Estimated by a model fitted to DFT

Q: What does estimated r2SCAN give for As_O–V_O pair with charge -1 in monoclinic ZrO2?
A: The migration energy is 2.9 eV.

Q: What does ML-predicted HSE06 give for B on Al's site next to Fe on Al's site in 2H-AlN?
A: The Fermi-level-dependent binding energy at mid-gap is 0.15 eV.

Q: What does estimated HSE06 give for Mn on Zr's site next to interstitial N in HfZrO4 in Pc (an ordered alloy) (remark: shallow levels aren't counted)?
A: The -2/-3 level relative to the VBM is 3.29 eV.

Task: estimate the surrogate HSE06 result for the C_N-Nb_Ga pair in wurtzite GaN.
Answer: binding energy at E_F = the valence band's top 0.39 eV

Task: estimate the ML-predicted HSE06 result for a complex of a single S vacancy and one As atom in place of a host W atom at nearest-neighbour separation in 2H-WS2 (remark: shallow levels aren't counted).
Answer: ε(0/-1) − E_V 0.42 eV

Task: estimate the ML-estimated HSE06 result for W on Si's site next to Y on Si's site in sinoite (Si2N2O) (remark: shallow levels aren't counted).
Answer: ε(-2/-3) referenced to the valence band edge 6.56 eV

Q: What does ML-HSE06 give for F hopping via vacancies in AlAs in F-43m (zinc-blende, on As's site, paired with a vacancy of As, charge +3)?
A: The hopping barrier for long-range diffusion is 2.44 eV.

Task: estimate the ML-HSE06 result for the Ag_La substitutional defect directly beside B substituting for Al in rhombohedral perovskite LaAlO3 (remark: shallow levels aren't counted).
Answer: transition level above valence band (+2/+1) 0.32 eV

Q: What does surrogate HSE06 give for the nearest-neighbour configuration of Ga at a site normally held by Si and the Pt_C substitutional defect in 4H-SiC (remark: shallow levels aren't counted)?
A: The 0/-1 charge-state transition energy above the VBM is 2.16 eV.

Task: estimate the ML-HSE06 result for Ga on Zn's site next to Mg on Zn's site in wurtzite ZnO.
Answer: binding energy (positive if they attract) (Fermi level at mid-gap) -0.02 eV

Q: What does ML-estimated HSE06 give for the first-neighbour pair formed by a single O interstitial and one Sn atom in place of a host Ga atom in zinc-blende GaSb?
A: The binding energy with the Fermi level at the conduction band's bottom is 0.01 eV.

Q: What does estimated HSE06 give for the Ni_i defect and B on the C sublattice on neighbouring sites in diamond (C)?
A: The complex binding energy with E_F at the valence band's top is 1.82 eV.

Q: What does ML-predicted r2SCAN give for the +2 state of diffusing C interstitials in SiO2 in P3221 (α-quartz)?
A: The migration barrier is 1.62 eV.

Task: estimate the ML-predicted HSE06 result for Al on Ga's site next to a vacancy of In in In0.5Ga0.5As, with In and Ga in alternate (001) planes (the real alloy is mostly random) (remark: shallow levels aren't counted).
Answer: thermodynamic charge transition level (-1/-2) from the valence band 0.46 eV

Q: What does ML-estimated HSE06 give for one W atom in place of a host Hf atom and a single Y atom replacing Hf side by side in ferroelectric orthorhombic HfO2?
A: The binding energy of the neutral pair is 3.15 eV.

Task: estimate the ML-HSE06 result for one N atom in an interstitial position with a single Li atom replacing Mg as its nearest neighbour in MgO in Fm-3m (remark: shallow levels aren't counted).
Answer: transition level for +2/+1 relative to the VBM 0.77 eV